compound & symmetry & theory & result \\
\hline
Co8Fe5Al2Si5 & Pmmm, No. 47 & ML-r²SCAN & size of the spin polarisation at Fermi level 46.7 % \\
cubic LiF(100)/Sr2SnO4(001) [I4/mmm] interface & - & ML-r²SCAN+rVV10 & shortest distance across 1.94 Å \\
KLiMgPo2 & I-4m2 & ML-r²SCAN+rVV10 shifted to the HSE06 gap & onset of direct absorption at 10 per μm 3.20 eV \\
SnPt3Sc4 & R-3m, No. 166 & ML-r²SCAN & estimated band gap with spin-orbit coupling 0.00 eV \\